Surrogate-model predictions for materials that may not exist.

intermetallic Ta5ScRh2 (P-4m2, tetragonal)
functional: ML-r2SCAN meta-GGA
bulk modulus: 208 GPa

intermetallic Fe5Ru5Ir2 (C2/m, monoclinic)
functional: ML-r2SCAN meta-GGA
formation energy: 0.02 eV per atom